Estimated by a model fitted to DFT

The first-neighbour pair formed by the N_i defect and one F atom in an interstitial position in polar orthorhombic HfO2 was studied in ML-HSE06, where its binding energy (positive if they attract) (F_i(-1) + N_i(-1) → F_i–N_i(-2)) equals 0.22 eV.